Machine-learning estimates, not calculations

hexagonal La2O3 (P-3m1), Cd on La's site next to interstitial Cu / ML-predicted HSE06 (remark: shallow levels aren't counted) / charge-state transition level (0/2-) under the CBM 0.69 eV
zircon (ZrSiO4), C interstitial neighboring Ta replacing Si / ML-predicted HSE06 (remark: shallow levels aren't counted) / charge-state transition level (3+/2+) under the CBM 4.08 eV
gallium nitride, Nb replacing Ga neighboring F replacing N / ML-HSE06 (remark: shallow levels aren't counted) / charge-state transition level (4+/3+) under the CBM 2.06 eV
o-hafnium oxide (Pca21), Cu interstitial neighboring the Hf vacancy / ML-estimated HSE06 (remark: shallow levels aren't counted) / charge-state transition level (1+/0) under the CBM 4.69 eV
InGaZnO4 (P2/m), Ti on Zn's site next to a vacancy of In, an ordered alloy / ML-HSE06 (remark: shallow levels aren't counted) / charge-state transition level (2+/0) under the CBM 2.32 eV
cubic diamond (carbon), Mn interstitial neighboring substitutional Mg / surrogate HSE06 (remark: shallow levels aren't counted) / charge-state transition level (2+/1+) under the CBM 4.31 eV
bixbyite In2O3 (Ia-3), Y on In's site next to Zn on In's site / surrogate HSE06 (remark: shallow levels aren't counted) / charge-state transition level (0/1-) under the CBM 1.71 eV
bromellite (beryllium oxide), F interstitial neighboring S replacing O / estimated HSE06 (remark: shallow levels aren't counted) / charge-state transition level (1-/3-) under the CBM 0.84 eV
silicon, Fe interstitial neighboring a vacancy / ML-predicted HSE06 (remark: shallow levels aren't counted) / charge-state transition level (1-/2-) under the CBM 0.04 eV
alpha-quartz SiO2 (P3221), O on Si's site next to interstitial Na / surrogate HSE06 (remark: shallow levels aren't counted) / charge-state transition level (1-/2-) under the CBM 0.26 eV
aluminum nitride, Zn replacing Al neighboring Mn replacing Al / ML-predicted HSE06 (remark: shallow levels aren't counted) / charge-state transition level (1-/2-) under the CBM 2.59 eV
HZO (Pc), Se replacing O neighboring P replacing Zr, an ordered alloy / ML-HSE06 (remark: shallow levels aren't counted) / charge-state transition level (3-/5-) under the CBM 0.04 eV
gallium arsenide, Be replacing Ga neighboring an As-on-Ga antisite / estimated HSE06 (remark: shallow levels aren't counted) / charge-state transition level (1+/0) under the CBM 0.64 eV
Si2N2O (Cmc21), Ag on Si's site next to a vacancy of N / estimated HSE06 (remark: shallow levels aren't counted) / charge-state transition level (1-/2-) under the CBM 3.79 eV
magnesium oxide, Hf replacing Mg neighboring C replacing O / ML-predicted HSE06 (remark: shallow levels aren't counted) / charge-state transition level (1+/0) under the CBM 3.32 eV
cubic calcium fluoride, Y replacing Ca neighboring Ti replacing Ca / ML-HSE06 (remark: shallow levels aren't counted) / charge-state transition level (3+/2+) under the CBM 5.53 eV
boron nitride (F-43m), O replacing N neighboring Ca replacing B / surrogate HSE06 (remark: shallow levels aren't counted) / charge-state transition level (1+/0) under the CBM 5.34 eV
θ-Al2O3 (C2/m), La on Al's site next to Se on O's site / ML-predicted HSE06 (remark: shallow levels aren't counted) / charge-state transition level (1+/0) under the CBM 4.78 eV
germanium, substitutional In neighboring substitutional Co / ML-estimated HSE06 (remark: shallow levels aren't counted) / charge-state transition level (0/1-) under the CBM 0.59 eV
zinc-blende GaP (F-43m), Sb on Ga's site next to Y on Ga's site / ML-estimated HSE06 (remark: shallow levels aren't counted) / charge-state transition level (2+/0) under the CBM 0.98 eV
beta-gallium oxide (C2/m), Mn replacing Ga neighboring C replacing O / ML-predicted HSE06 (remark: shallow levels aren't counted) / charge-state transition level (6+/5+) under the CBM 3.86 eV
4H-silicon carbide, B replacing C neighboring As replacing C / surrogate HSE06 (remark: shallow levels aren't counted) / charge-state transition level (1+/0) under the CBM 2.7 eV
zinc telluride, tellurium divacancy / surrogate HSE06 (remark: shallow levels aren't counted) / charge-state transition level (4+/2+) under the CBM 1.93 eV